| crystal | space group | system | functional | remark | donor level (+1/0) above Ev [eV] |
|---|---|---|---|---|---|
| PtGeSe | Pca21, orthorhombic | F(Se) | ML-HSE06 hybrid DFT | further charges may be stable | 0.80 |